Rough figures, taken from calculations and perturbed at random

A silicon-on-carbon antisite next to gallium incorporated on the silicon sublattice (Si_C–Ga_Si) in 4H-SiC (No. 186) was studied in approximate HSE06 (remark: Ga_Si–Si_C(+5) can rearrange into a lower defect; Ga_Si–Si_C(+5) may not be converged; Ga_Si–Si_C(+1) can rearrange into a lower defect; Ga_Si–Si_C can rearrange into a lower defect), where its (5+/+) thermodynamic transition level above the valence band edge equals -0.26 eV.